Estimated by a model fitted to DFT

{"compound": "cubic Ag(110) on orthorhombic Co2Si(001)", "method": "estimated r2SCAN+rVV10", "work of interfacial separation [J/m2]": 2.33}
{"compound": "orthorhombic SrZnO2(001) on tetragonal Ba3SiO5(110)", "method": "estimated r2SCAN+rVV10", "work of interfacial separation [J/m2]": 1.57}
{"compound": "tetragonal ZnGa2Se4(001) on cubic CaS(100)", "method": "estimated r2SCAN+rVV10", "work of interfacial separation [J/m2]": 0.84}
{"compound": "SiC(110) (F-43m) on tetragonal Cu2HgSiTe4(110)", "method": "estimated r2SCAN+rVV10", "work of interfacial separation [J/m2]": 1.13}
{"compound": "tetragonal MnIr(110) on trigonal Zr5Te6(10-10)", "method": "estimated r2SCAN+rVV10", "work of interfacial separation [J/m2]": 2.59}
{"compound": "Ag(001)/rock salt-type LiCl(001) interface", "method": "estimated r2SCAN+rVV10", "remark": "this method failed a lab check: a work of adhesion's change between two substrates", "work of separation (WoS) [J/m2]": 0.38}
{"compound": "cubic NdB6(111) on rhombohedral La4Ti3O12(0001)", "method": "estimated r2SCAN+rVV10", "remark": "this method failed a lab check: work of separation", "work of interfacial separation [J/m2]": 1.48}
{"compound": "monoclinic SrAl4O7(001) on cubic Ca3PN(110)", "method": "estimated r2SCAN+rVV10", "work of interfacial separation [J/m2]": 1.51}